Surrogate-model predictions

{"formula": "P6/mmm SrAg5(10-10) on P-3m1 PtTe2(0001)", "xc": "ML-predicted r2SCAN+rVV10", "W_sep [J m⁻²]": 1.3}